Estimated by a model fitted to DFT

compound; symmetry; case; theory; result
α-quartz SiO2; -; Be_i-Be_i pair; surrogate HSE06; binding energy, neutral complex from neutral partners 0.59 eV
zinc-blende GaAs; -; Mn on Ga's site next to a vacancy of Ga; ML-estimated HSE06; binding energy of the pair in charge state -2 0.32 eV
rutile SnO2; P42/mnm; Ca on Sn's site next to interstitial F; ML-HSE06; energy released by the reaction Ca_Sn(0) + F_i(0) → Ca_Sn–F_i(0) 1.34 eV
C-type Sc2O3; -; 1NN complex of substitutional P on the O site with Sn on the Sc sublattice; ML-HSE06; neutral-state association energy 3.44 eV
monoclinic Ga2O3; -; complex formed by an Al-on-Ga substitution and vanadium in an interstitial position; estimated hybrid DFT (HSE06); pair binding energy for neutral defects (energy cost of separating the pair) 0.02 eV
monoclinic ZrO2; -; complex of a Nb atom occupying a Zr site and Ta in place of one Zr atom; estimated HSE06; defect-pair binding energy for Nb_Zr(-1) + Ta_Zr(0) → Nb_Zr–Ta_Zr(-1) 0.09 eV
Hf0.5Zr0.5O2 in hafnia's polar orthorhombic form, with Hf and Zr in alternate (001) planes; -; N on O's site next to Re on Zr's site; ML-estimated HSE06; complex binding energy for total charge -3 -0.15 eV
wurtzite GaN; P63mc; F_N-Sn_Ga complex; ML-HSE06; binding energy (positive if they attract) (between neutral defects) 1.11 eV
monoclinic HfO2; -; one P atom in place of a host Hf atom in the first coordination shell of P occupying one Hf site; ML-HSE06; binding energy (positive if they attract) (P_Hf(-3) + P_Hf(-1) → P_Hf–P_Hf(-4)) 0.61 eV
fluorite CaF2; -; Zn substituting for Ca as a nearest neighbour of I on the F sublattice; ML-HSE06; pair binding energy at total charge 0 1.45 eV
MgO; Fm-3m; nearest-neighbor pair of Ti in place of one Mg atom and Al at a Mg site; estimated HSE06; binding energy (positive if they attract) (between neutral defects) 0.14 eV
Cu2O; Pn-3m; S at an O site next to Ta in place of one Cu atom; ML-predicted HSE06; defect-pair binding energy for S_O(0) + Ta_Cu(+2) → S_O–Ta_Cu(+2) -0.02 eV